Values estimated by a neural network (not first-principles results).

When ZnGa2H12C14O5 (space group P2/c) is calculated with ML-HSE06 hybrid DFT (remark: without LO-TO splitting), the highest Γ-point phonon frequency is 3222 cm-1.